A machine-learned model estimated all of the following values to approximate the stated functional; they are not calculations or measurements. Some random noise has been added.

For reference, the surrogate r2SCAN meta-GGA relaxed interfacial work of separation for the interface between Ba(110) and Ni$_2$Si(100) containing 9.7e14 Ti atoms per square centimetre (remark: not checked against measurements) is 1.3 J/m².
With the surrogate r2SCAN meta-GGA functional, the segregation energy (dopant energy at the best interface site minus that inside the semiconductor) for the Pt_i defect at the interface between amorphous Sc$_{0.6}$La$_{0.4}$O$_{1.5}$ and Si(001) (remark: an idealized interface; a learned potential made the glass) works out to -0.3 eV.
For a system consisting of the Sn(100)-on-ZrSiO$_4$(101) interface carrying 1.1e15 atoms/cm² of Al (remark: not checked against measurements), the surrogate r2SCAN meta-GGA relaxed film-substrate work of separation is about 1.1 J/m².
Note that the surrogate HSE06 hybrid DFT binding energy (positive if they attract) (between neutral defects) for the Ba-Cu pair (Ba_Si–Cu_Si) in zinc-blende GeSi (ordered alloy) is about 1.0 eV.
Surrogate HSE06 hybrid DFT puts the pairing energy for neutral defects (positive means attraction) for the (O$_{Ge}$ + Co$_{Si}$) complex in zinc-blende SiGe (atomically ordered alloy) at 1.48 eV.
The complex binding energy (positive if bound) for neutral pair from neutral constituents for Au on Ga's site next to In on Ga's site in wurtzite GaN (P63mc), according to surrogate HSE06 hybrid DFT, is 0.6 eV.
Note that the surrogate HSE06 hybrid DFT attachment energy (one extra neutral interstitial joining a neutral cluster, positive if bound) for one Cl atom in an interstitial position added to the Be2V cluster in diamond cubic Si (Fd-3m, no. 227) is 5.2 eV.
Evaluating the binding energy (energy cost of separating the pair) for neutral pair from neutral constituents for a Si vacancy paired with an interstitial vanadium atom in Si-I with surrogate HSE06 hybrid DFT gives 3.0 eV.
Checked the surrogate r2SCAN meta-GGA relaxed work of separation (cost per unit area of detaching the film, with the impurity on the more favourable face) for Ba(110) on TaN-ended Ta$_2$N(10$\bar{1}$1) with 4.2e14 C atoms per square centimetre where the two meet (remark: not checked against measurements) and got 2.1 J/m².
Next is the Ag(001)/CaF$_2$(111) interface after the addition of an amount of Si equivalent to 1/4 ML (remark: this method failed a lab check: a work of adhesion's change between two substrates), where surrogate r2SCAN+rVV10 puts the relaxed separation work at 0.4 J/m².
The entry for Re on Zn's site next to interstitial Ti in zinc-blende ZnSe (F-43m) records the surrogate HSE06 hybrid DFT binding energy (positive if they attract) (between neutral defects) as 2.46 eV.
The surrogate r2SCAN meta-GGA prediction for the separation energy per unit area (after relaxation, impurity kept on the side that minimizes the energy) of the Bi(0001)-on-CoSi$_2$(111) interface carrying B at a dose of 5.7e14 cm^-2 (remark: not checked against measurements) is about 0.6 J/m².
Checked the surrogate HSE06 hybrid DFT trap binding energy (last interstitial only, all species neutral, positive if trapped) for a vacancy with three B on neighbouring lattice sites in Ge after capturing the Hf_i defect and got 5.49 eV.
We report the surrogate HSE06 hybrid DFT capture energy (drop in energy on adding one neutral interstitial to the neutral cluster) for an interstitial Nb atom added to the Be2V complex in Ge as about 2.6 eV.
For a dopant-vacancy complex of composition PCV in diamond-cubic Ge (Fd-3m), surrogate HSE06 hybrid DFT gives the vacancy-dopant cluster binding energy (amount by which the neutral cluster lies below all its isolated neutral parts) as 1.53 eV.
